Neural-network predictions:

Compound & Method & Electron barrier [eV] \\
\hline
indium(101) bonded to Ca-terminated calcium stannate (010) & ML-r2SCAN+rVV10 with HSE06 band edges & 0.37 \\
Al(001) on WO3(001) (monoclinic tungsten trioxide structure) & ML-r2SCAN+rVV10 with HSE06 band edges & -0.01 \\
silver(111) bonded to corundum-structured gallium oxide (112̄0) & ML-r2SCAN+rVV10 with HSE06 band edges & 0.59 \\
gold(111) bonded to rutile-structured germanium dioxide (101) & ML-r2SCAN+rVV10 with HSE06 band edges & 0.58 \\
Cu3Au(111) on Sc2O3(110) (bixbyite structure) & ML-r2SCAN+rVV10 with HSE06 band edges & 2.53 \\
copper(111) bonded to β-silicon nitride-structured silicon nitride (0001) & ML-r2SCAN+rVV10 with HSE06 band edges & 3.81 \\
Al(111) on Sr-ended SrHfO3(101) (orthorhombic perovskite structure) & ML-r2SCAN+rVV10 with HSE06 band edges & 1.46 \\
vanadium(110) bonded to niobium pentoxide (110) & ML-r2SCAN+rVV10 with HSE06 band edges & 0.21 \\
lithium(110) bonded to lanthanum oxybromide (001) & ML-r2SCAN+rVV10 with HSE06 band edges & 0.51 \\
Al3Sc(111) on LiCl(110) (rock salt structure) & ML-r2SCAN+rVV10 with HSE06 band edges & 3.56 \\
ruthenium(0001) bonded to tin dioxide (101) & ML-r2SCAN+rVV10 with HSE06 band edges & 0.18 \\
lead(111) bonded to lithium chloride (001) & ML-r2SCAN+rVV10 with HSE06 band edges & 3.66 \\
NiAl(110) on CaMoO4(001) (scheelite structure) & ML-r2SCAN+rVV10 with HSE06 band edges & 0.53 \\
copper(111) bonded to zinc tungstate (010) & ML-r2SCAN+rVV10 with HSE06 band edges & 0.67 \\
platinum(001) bonded to yttrium disilicate (110) & ML-r2SCAN+rVV10 with HSE06 band edges & 3.18 \\